# Neural-network predictions for materials that may not exist

Formula & Theory & Remark & Electron barrier height [eV] \\
\hline
1L-WSSe (S side down) in contact with PtTe & ML-r2SCAN+rVV10 with HSE06 band edges & this method failed a lab check & 0.8 \\